melt-quenched amorphous La0.65Hf0.25Al0.1O0.68N0.63 by ML-r²SCAN with HSE06's shift (remark: a learned potential made the glass; this method failed a lab check) -> predicted optical gap E_opt from Tauc extrapolation 3.0 eV